{"compound": "Ag3ZnCo4O12", "space_group": "#204", "method": "ML-r²SCAN+U", "estimated bandgap [eV]": 0.0}
{"compound": "Mg2Pd4GeSb3", "space_group": "#115", "method": "ML-r²SCAN", "estimated bandgap [eV]": 0.0}